At the ML-r²SCAN level, orthorhombic KLaCaWO₆ (space group P222, orthorhombic) shows an effective hole mass for density of states calculations of 10 m0.
At the ML-r²SCAN level, tetragonal Ba₂Mg₃CrO₆ (space group P4/mmm, tetragonal) shows a splitting between the top valence band and the next same-spin band of 0.90 eV.
At the ML-r²SCAN+rVV10 level, orthorhombic Cs₂NaCuI₄Br₄ (space group Pnma, orthorhombic) shows a Debye sound velocity vD of 1.4 km/s.
At the ML-r²SCAN level, orthorhombic CuGa₂Te₂F₄ (space group Pmma, orthorhombic) shows a D(EF) of 0.15 per eV per atom.
According to ML-r²SCAN, hexagonal Ti₃In₃Pd₁₀Au₃ (space group P6̄2m, hexagonal) has a modulus of hydrostatic compression of 157 GPa.
At the ML-r²SCAN level, orthorhombic RuMgIrH₆ (space group Fmmm, orthorhombic) shows a cohesive energy with SOC of 3.3 eV per atom.
According to ML-r²SCAN, a neutral Cu vacancy in YMo6Cu6 (space group Amm2) (Cu-rich) has a ΔEf without atomic relaxation of 1.4 eV.
According to ML-r²SCAN+rVV10, C15H13Br2MoN3 (space group P-1) has a magnetization M of 0.00 μB per atom.
At the ML-r²SCAN level, YSmGe (space group I4/mmm) shows a bulk-to-shear modulus ratio of 1.5.
At the ML-r²SCAN level, SrTc2Au3 (space group P6/mmm) shows an imaginary part of the interband dielectric function at 2 eV of 20.
According to ML-r²SCAN+U, orthorhombic Ba₂Fe₂O₅ (space group Ima2, orthorhombic) (at 300 K) has a lattice thermal conductivity κL for 100 nm grains of 1.6 W m⁻¹ K⁻¹.
At the ML-r²SCAN level, cubic AgRhTe (space group F4̄3m, cubic) shows an imaginary part of the interband dielectric function at 1 eV of 13.
At the ML-r²SCAN level, tetragonal Pd₅Ag₄ (space group I4/mmm, tetragonal) shows a formation energy with SOC of 0.0 eV per atom.
According to ML-r²SCAN, tetragonal Ir₅GeBi (space group P4/mmm, tetragonal) has a R at λ = 650 nm of 61 %.
According to ML-r²SCAN, Sr6N3H2 (space group C2/m) has a cohesive energy Ec of 3.4 eV per atom.
At the ML-r²SCAN+rVV10 level, K3Tl3CaI8 (space group R-3m) shows an energy separation between the two highest valence bands of 0.09 eV.
At the ML-r²SCAN+U level, orthorhombic CoNi(SeO₃)₂ (space group Cmc2₁, orthorhombic) shows a phonon free energy Fph(200 K) of 54 meV atom⁻¹.
At the ML-r²SCAN level, orthorhombic Zn₃Cd₂Si₃Sn₂Se₅ (space group Pmn2₁, orthorhombic) shows an effective hole mass for density of states calculations of 0.8 m0.
According to ML-r²SCAN+SOC, triclinic Cs₅Li₂BS₅ (space group P1, triclinic) has a valence-band spin-splitting energy of 0.5 meV.
According to ML-r²SCAN+rVV10 with HSE06 band edges, the In_Cd defect in cubic ordered CdTe₀.₂₅Se₀.₇₅ (space group P4̄3m, cubic) (remark: further charges may be stable) has a (0/1+) CTL below the CBM of 0.0 eV.
At the ML-r²SCAN level, Sr2La2O5 (space group P21/m) (at 300 K) shows a lattice thermal diffusivity (D_lat) of 1.2 mm²/s.
At the ML-r²SCAN+rVV10 level, monoclinic Cu₂MnWSe₅ (space group Pm, monoclinic) shows a Js of 0.05 T.
At the ML-r²SCAN+U shifted to the HSE06 gap level, cubic CuUF₆ (space group Fm3̄m, cubic) shows an Abbe number of 5.6.
At the ML-r²SCAN level, monoclinic Ca₄Eu₄YCu₂S₁₁ (space group Cm, monoclinic) shows a transverse wave speed cT of 2.9 km/s.